- interface between Al(111) and SnO2(101) (rutile type): ML-r2SCAN+rVV10 with HSE06 band edges electron barrier -0.38 eV
- Ni(001) on Y2Si2O7(110) (thortveitite structure): ML-r2SCAN+rVV10 with HSE06 band edges electron barrier 2.46 eV
- interface between Ta(110) and MoO3(100) (molybdite type): ML-r2SCAN+rVV10 with HSE06 band edges electron barrier 0.34 eV
- interface between Os(0001) and SiO2(100) (rutile structure): ML-r2SCAN+rVV10 with HSE06 band edges electron barrier 3.04 eV
- interface between Sn(100) and CeO2(111) (fluorite type): ML-r2SCAN+rVV10 with HSE06 band edges electron barrier 0.82 eV
- interface between Rh(111) and Ca-terminated CaZrO3(010) (orthorhombic perovskite type): ML-r2SCAN+rVV10 with HSE06 band edges electron barrier 2.37 eV
- interface between Cr(110) and LiGaO2(100) (β-NaFeO2 type): ML-r2SCAN+rVV10 with HSE06 band edges electron barrier 1.10 eV
- interface between Ag(001) and MoO3(100) (molybdite type): ML-r2SCAN+rVV10 with HSE06 band edges electron barrier 0.41 eV
- interface between CuPd(110) and SnO2-terminated BaSnO3(001) (cubic perovskite type): ML-r2SCAN+rVV10 with HSE06 band edges electron barrier 0.35 eV
- interface between Ca(001) and Ca-terminated CaZrO3(010) (orthorhombic perovskite type): ML-r2SCAN+rVV10 with HSE06 band edges electron barrier 0.71 eV
- CoAl(110) on SrO-ended SrTiO3(001) (cubic perovskite structure): ML-r2SCAN+rVV10 with HSE06 band edges electron barrier 0.89 eV
- interface between Bi(0001) and YAlO3(001) (orthorhombic perovskite type): ML-r2SCAN+rVV10 with HSE06 band edges electron barrier 3.82 eV
- interface between Sb(0001) and Zr-terminated CaZrO3(010) (orthorhombic perovskite type): ML-r2SCAN+rVV10 with HSE06 band edges electron barrier 3.02 eV
- interface between Os(0001) and Si2N2O(110) (sinoite type): ML-r2SCAN+rVV10 with HSE06 band edges electron barrier 4.31 eV
- interface between Rh(111) and Ca-terminated CaSnO3(010) (orthorhombic perovskite type): ML-r2SCAN+rVV10 with HSE06 band edges electron barrier 0.89 eV
- interface between Cu(001) and LaPO4(001) (monazite type): ML-r2SCAN+rVV10 with HSE06 band edges electron barrier 3.05 eV